Estimates from a network trained on simulations for possibly hypothetical materials (not calculations):

We ran ML-r2SCAN+U on cubic gallium nickel oxide Ga2Ni2O7 in P2_13, cubic (at 300 K) and found that its monoisotopic lattice thermal conductivity is 10.8 W m⁻¹ K⁻¹. We ran ML-DFT-r2SCAN on rhombohedral calcium magnesium oxide Ca4MgO5 in R3m, rhombohedral (at 300 K) and found that its monoisotopic lattice thermal conductivity is 8.0 W m⁻¹ K⁻¹. When orthorhombic aluminum copper palladium oxide Al2Cu6Pd9O18 in Cmcm, orthorhombic (at 300 K) is calculated with ML-DFT-r2SCAN, the monoisotopic lattice thermal conductivity is 21.5 W m⁻¹ K⁻¹. When monoclinic ordered Rb0.8Na0.2TaO3 in Pm, monoclinic (at 300 K) is calculated with ML-DFT-r2SCAN, the monoisotopic lattice thermal conductivity is 3.4 W m⁻¹ K⁻¹. When pyrochlore lutetium stannate (at 300 K) is calculated with ML-DFT-r2SCAN, the monoisotopic lattice thermal conductivity is 2.43 W m⁻¹ K⁻¹. We ran ML-DFT-r2SCAN on Ag2ZnSnSeS3 in Cm (temperature: 300) and found that its κ_L (avg., isotopically pure, 300 K, r2SCAN-BTE) is 0.91 W m⁻¹ K⁻¹. We ran ML-DFT-r2SCAN on cubic cesium hexafluorosilicate in Fm-3m, cubic (at 300 K) and found that its monoisotopic lattice thermal conductivity is 1.11 W m⁻¹ K⁻¹. When BaCuOS in Cmcm (at 300 K) is calculated with ML-DFT-r2SCAN, the monoisotopic lattice thermal conductivity is 2.44 W m⁻¹ K⁻¹. When monoclinic Ca3V3ZnFeC4O20 in P2_1, monoclinic (at 300 K) is calculated with ML-r2SCAN+U, the monoisotopic lattice thermal conductivity is 1.82 W m⁻¹ K⁻¹. When orthorhombic lead magnesium oxide PbMgO2 in Ima2, orthorhombic is calculated with ML-DFT-r2SCAN, the κ_L (avg., isotopically pure, 300 K, r2SCAN-BTE) is 2.90 W m⁻¹ K⁻¹. When trigonal LaYSeSF2 in P3, trigonal is calculated with ML-r2SCAN+rVV10, the κ_L (avg., isotopically pure, 300 K, r2SCAN-BTE) is 2.76 W m⁻¹ K⁻¹. We ran ML-r2SCAN+rVV10 on rhombohedral Al9Cd7FeSb7Te7Se4 in R3m, rhombohedral (at 300 K) and found that its monoisotopic lattice thermal conductivity is 4.4 W m⁻¹ K⁻¹. When hexagonal gadolinium orthogallate in P6_3cm, hexagonal (at 300 K) is calculated with ML-DFT-r2SCAN, the monoisotopic lattice thermal conductivity is 11.2 W m⁻¹ K⁻¹. We ran ML-DFT-r2SCAN on orthorhombic ZnSn5Ge2Se7O8 in Pmn2_1, orthorhombic (temperature: 300) and found that its κ_L (avg., isotopically pure, 300 K, r2SCAN-BTE) is 3.4 W m⁻¹ K⁻¹. We ran ML-r2SCAN+U on cubic manganese iridium oxide MnIr2O4 in Fd-3m, cubic (at 300 K) and found that its monoisotopic lattice thermal conductivity is 31.8 W m⁻¹ K⁻¹. We ran ML-DFT-r2SCAN on triclinic ordered Cd0.5Zn0.5GeAs0.5P1.5 in P1, triclinic (temperature: 300) and found that its κ_L (avg., isotopically pure, 300 K, r2SCAN-BTE) is 15.0 W m⁻¹ K⁻¹.